Surrogate-model predictions

We ran ML-estimated HSE06 on O on Si's site next to S on C's site in 4H-SiC and found that its stabilization energy of the pair in O_Si(-1) + S_C(0) → O_Si–S_C(-1) is 4.09 eV.
We ran ML-predicted HSE06 on As on O's site next to Si on Ga's site in β-Ga2O3 and found that its binding energy (positive if they attract) (As_O(+5) + Si_Ga(+1) + h⁺ → As_O–Si_Ga(+7)) is -1.57 eV.
We ran ML-HSE06 on Sc on B's site next to Y on B's site in cubic BN and found that its reaction energy gain for Sc_B(0) + Y_B(+2) → Sc_B–Y_B(+2) is 0.76 eV.
When Be at an interstitial site neighboring vanadium at an interstitial site in monoclinic HfO2 (P2_1/c) is calculated with ML-predicted HSE (remark: shallow levels aren't counted), the charge-state transition level (3+/2+) referenced to the VBM is 3.5 eV.
When Ge on Si's site next to P on Si's site in β-Si3N4 is calculated with ML-estimated HSE06 (remark: shallow levels aren't counted), the +1/-1 charge-state transition energy above the VBM is 3.9 eV.
When the As_O-In_Zr pair in monoclinic ZrO2 is calculated with ML-HSE06 (remark: shallow levels aren't counted), the transition level above valence band (+1/0) is 2.53 eV.
When Br(i) carrying total charge +3 in SnO2 (P42/mnm) (rutile) is calculated with ML-predicted HSE06, the migration barrier is 1.22 eV.
We ran surrogate HSE06 on a F interstitial beside Zn in place of one Ga atom in zinc-blende GaAs and found that its binding energy with pair and constituents neutral is 0.77 eV.
When the nearest-neighbour configuration of a single P vacancy and B at a site normally held by In in zinc-blende InP (F-43m) is calculated with surrogate HSE06, the energy released by the reaction B_In(0) + v_P(+1) → B_In–v_P(+1) is 0.3 eV.
When the Ta_Hf-Cu_i complex in HfZrO4 (Pc) (an ordered alloy) is calculated with ML-HSE06, the complex binding energy for total charge -3 is 0.73 eV.
When Ti on Cd's site next to interstitial Na in zinc-blende CdTe (F-43m) is calculated with estimated HSE06 (remark: shallow levels aren't counted), the energy of the +3/+1 transition below the conduction band bottom is 1.05 eV.
When mobile interstitial P in the +1 charge state in AlAs (F-43m) (zinc-blende) is calculated with estimated r2SCAN, the migration barrier is 0.81 eV.
When O substituting for S and Li on the Mo sublattice side by side in molybdenite (MoS2) (P63/mmc) is calculated with estimated HSE06 (remark: shallow levels aren't counted), the (0/-1) level measured from the valence band maximum is 0.22 eV.
We ran surrogate HSE06 on the Ga_O-Sr_La complex in A-La2O3 (remark: shallow levels aren't counted) and found that its -2/-3 level, VBM-referenced is 4.39 eV.
When Se_Ge–V_Ge pair [+1] in germanium is calculated with ML-predicted r2SCAN, the activation energy for migration is 1.43 eV.
We ran estimated HSE06 on the Cl_i-Co_i complex in diamond cubic Si (Fd-3m) (remark: shallow levels aren't counted) and found that its ε(+2/+1) above the valence band maximum is 0.57 eV.